1. Al2(SeO4)3 in P-31c, #163: ML-r2SCAN+U and HSE06 static permittivity 6.11